Machine-learning estimates for real and hypothetical materials (not calculations).

1. CuAlP2Se6 in R3, N on Se's site: ML-r²SCAN+rVV10 with HSE06 band edges (remark: further charges may be stable) (+/0) thermodynamic transition level above the valence band edge 0.24 eV
2. naphthalene (C10H8), Al incorporated on the H sublattice (Al_H): ML-r²SCAN with HSE06 band edges (remark: further charges may be stable) (+/0) thermodynamic transition level above the valence band edge 1.14 eV
3. PtSiSb in Pbca, O on Sb's site: ML-DD-RSH-CAM (remark: further charges may be stable) (+/0) thermodynamic transition level above the valence band edge 0.05 eV
4. Sr2HfTi3Cd2O12 in Cmmm, interstitial H: ML-HSE06 (remark: further charges may be stable) (+/0) thermodynamic transition level above the valence band edge 3.54 eV